These calculated values have been blurred a little, so none is exact

When Cd on In's site next to Cd on In's site in zinc-blende InP (space group F-43m) is calculated with approximate HSE06, the ε(−/2−) − Ev is -0.21 eV.

We ran approximate HSE06 on the F-Al pair (F_i–Al_Si) in α-quartz SiO2 (remark: Al_Si–F_i(0) can rearrange into a lower defect; Al_Si–F_i can rearrange into a lower defect) and found that its ε(0/−) − Ev is 1.87 eV.

When the Zr-Ta pair (ZrHf–TaHf) in ferroelectric orthorhombic HfO2 is calculated with approximate HSE06 (remark: some electrons of Ta_Hf–Zr_Hf(-4) may be the host's own), the ε(3−/4−) − Ev is 5.58 eV.

When the Y-F pair (YZr–FO) in monoclinic ZrO2 (space group #14) is calculated with approximate HSE06, the ε(0/−) − Ev is 5.07 eV.

We ran approximate HSE06 on the H-vacancy pair (H_i–V_Zn) in InGaZnO4 (space group #10) (an ordered alloy) (remark: the host may rearrange around v_Zn–H_i(+2); a lower state of v_Zn–H_i(+2) may be missing; the host may rearrange around v_Zn–H_i(+1)) and found that its ε(2+/+) − Ev is 0.1 eV.

When Ge on Al's site next to Hf on Al's site in wurtzite AlN (space group P63mc) is calculated with approximate HSE06, the ε(0/−) − Ev is 4.8 eV.

We ran approximate HSE06 on the Hf-C pair (HfSi–CSi) in beta-Si3N4 (remark: some electrons of C_Si–Hf_Si(-4) may be the host's own; C_Si–Hf_Si(-4) may not be converged) and found that its ε(3−/4−) − Ev is 5.07 eV.

When the Mg-C pair (MgSi–CSi) in 4H-SiC is calculated with approximate HSE06, the ε(+/0) − Ev is 0.32 eV.

When Pt on Si's site next to interstitial Li in diamond cubic Si (space group Fd-3m) is calculated with approximate HSE06 (remark: at or just beyond a band edge in HSE06), the ε(2+/+) − Ev is 0.29 eV.

When N on As's site next to a vacancy of As in zinc-blende GaAs (space group F-43m) is calculated with approximate HSE06 (remark: N_As–v_As can rearrange into a lower defect), the ε(+/−) − Ev is 1.02 eV.

We ran approximate HSE06 on the Y-N pair (YZr–NO) in HfZrO4 (space group #7) (an ordered alloy) and found that its ε(3+/2+) − Ev is 1.14 eV.

When the H-O pair (H_i–O_Se) in 2H-WSe2 is calculated with approximate HSE06, the ε(0/−) − Ev is 1.53 eV.

We ran approximate HSE06 on the N-N pair (NO–NO) in MgO (space group #225) (remark: N_O–N_O(+4) may not be converged) and found that its ε(4+/3+) − Ev is 0.21 eV.

When the Mg-Mg pair (MgTi–MgTi) in tetragonal SrTiO3 (space group #140) is calculated with approximate HSE06 (remark: sensitive to the host's soft mode; the perfect host can distort, which the reference lacks; the host may rearrange around Mg_Ti–Mg_Ti(-2)), the ε(2−/4−) − Ev is 0.98 eV.

We ran approximate HSE06 on the Zr-N pair (ZrGa–NO) in β-Ga2O3 (space group #12) and found that its ε(2+/+) − Ev is 1.56 eV.

We ran approximate HSE06 on the O vacancy (VO) in rutile GeO2 and found that its ε(2+/0) − Ev is 2.79 eV.

We ran approximate HSE06 on the Ca-C pair (CaAl–CAl) in sapphire (Al2O3) and found that its ε(0/−) − Ev is 5.33 eV.

When the N-F pair (NO–FO) in cubic Y2O3 is calculated with approximate HSE06, the ε(3+/+) − Ev is 1.27 eV.

When the Y-N pair (YTi–NO) in anatase TiO2 (space group #141) is calculated with approximate HSE06 (remark: N_O–Y_Ti(+4) has rearranged away from the named sites; N_O–Y_Ti(+4) may not be converged; the host may rearrange around N_O–Y_Ti(+4)), the ε(4+/+) − Ev is 2.07 eV.

We ran approximate HSE06 on the H-F pair (H_i–F_O) in cubic Sc2O3 and found that its ε(−/2−) − Ev is 5.7 eV.

When H at an interstitial site (H_i) in zircon (ZrSiO4) is calculated with approximate HSE06, the ε(+/−) − Ev is 4.68 eV.

When the N-As pair (N_i–As_N) in hexagonal GaN is calculated with approximate HSE06, the ε(+/0) − Ev is 1.61 eV.

We ran approximate HSE06 on the Mg-C pair (MgB–CB) in c-BN and found that its ε(0/2−) − Ev is 5.63 eV.

When Ge on La's site next to Zr on La's site in hexagonal La2O3 (space group P-3m1) is calculated with approximate HSE06 (remark: the host may rearrange around Ge_La–Zr_La(+3)), the ε(3+/2+) − Ev is 0.52 eV.

When a tin divacancy (VSn–VSn) in α-SnO is calculated with approximate HSE06 (remark: the host may rearrange around v_Sn–v_Sn(-2); v_Sn–v_Sn(-4) may not be converged), the ε(2−/4−) − Ev is 0.55 eV.

We ran approximate HSE06 on the Be–vacancy pair (VC–BeC) in diamond (C) (remark: Be_C–v_C(-3) may not be converged) and found that its ε(2−/3−) − Ev is 4.43 eV.